Q: What does ML-r²SCAN give for tetragonal Rh5Si4Zr (#123)?
A: The energy of formation is -0.9 eV per atom.

Q: What does ML-r²SCAN give for monoclinic Ag20H10O3S2 (#12)?
A: The energy of formation is -0.1 eV per atom.

Q: What does ML-r²SCAN give for Li2Ga (P-3m1)?
A: The energy of formation is -0.3 eV per atom.

Task: estimate the ML-HSE06 result for monoclinic K2NbO6Sb (#8).
Answer: energy of formation -2.0 eV per atom

Task: estimate the ML-r²SCAN result for cubic Ga4Na4Si19 (#217).
Answer: energy of formation 0.0 eV per atom

Task: estimate the ML-r²SCAN result for monoclinic AlGe2Mn2 (#8).
Answer: energy of formation -0.1 eV per atom

Task: estimate the ML-r²SCAN+rVV10 result for SrSc2Cu6As2P2 (Cm).
Answer: energy of formation -0.7 eV per atom

Q: What does ML-r²SCAN give for orthorhombic Co3Ir8Si9Sr8Zn4 (#38)?
A: The energy of formation is -0.7 eV per atom.

Q: What does ML-r²SCAN give for tetragonal Fe12TaTi2V10W2 (#99)?
A: The energy of formation is -0.1 eV per atom.

Task: estimate the ML-PBEsol result for orthorhombic Fe3Ge10Ni6Ti (#62).
Answer: energy of formation -0.3 eV per atom

Task: estimate the ML-r²SCAN result for cubic HfIrRuZn (#216).
Answer: energy of formation -0.6 eV per atom

Q: What does ML-r²SCAN+rVV10 give for orthorhombic BePRb (#72)?
A: The energy of formation is -0.5 eV per atom.

Q: What does ML-r²SCAN+U give for triclinic In2Mg2O5 (#2)?
A: The energy of formation is -2.4 eV per atom.

Q: What does ML-r²SCAN give for Y2Os3Si5 (P4/mnc)?
A: The energy of formation is -0.8 eV per atom.

Q: What does ML-r²SCAN give for tetragonal Ca3O6Sr (#129)?
A: The energy of formation is -2.5 eV per atom.

Q: What does ML-r²SCAN give for triclinic Ba2CaCu3F14 (#2)?
A: The energy of formation is -2.9 eV per atom.